Surrogate-model predictions

estimated HSE06 predicts that Na on C's site next to Se on C's site in C (Fd-3m) has a binding energy (positive if they attract) (Na_C(-1) + Se_C(+2) → Na_C–Se_C(+1)) of 5.58 eV.